Output of a DFT surrogate (not calculations)

* RbMgBP2O8 (space group P-1): ML-r2SCAN meta-GGA (remark: without LO-TO splitting) highest-frequency Γ mode without LO–TO splitting 1292 1/cm
* BaNbReO7 (space group P21): ML-HSE06 hybrid DFT (remark: without LO-TO splitting) highest-frequency Γ mode without LO–TO splitting 1018 1/cm
* SrGa2O4 (space group P21/c): ML-r²SCANh (remark: without LO-TO splitting) highest-frequency Γ mode without LO–TO splitting 798 1/cm
* YMgScSeO4 (space group P21/m): ML-r²SCANh (remark: without LO-TO splitting) highest-frequency Γ mode without LO–TO splitting 704 1/cm
* RaSrMoO4F2 (space group C2/m): ML-r2SCAN meta-GGA (remark: without LO-TO splitting) highest-frequency Γ mode without LO–TO splitting 923 1/cm
* BeSi2Hg2Te7 (space group P-1): ML-r²SCAN+rVV10 (remark: without LO-TO splitting) highest-frequency Γ mode without LO–TO splitting 488 1/cm
* MgAsS4 (space group P-1): ML-r²SCAN+rVV10 (remark: without LO-TO splitting) highest-frequency Γ mode without LO–TO splitting 472 1/cm
* Pd9CuAl2 (space group P2/m): ML-r2SCAN meta-GGA (remark: without LO-TO splitting) highest-frequency Γ mode without LO–TO splitting 293 1/cm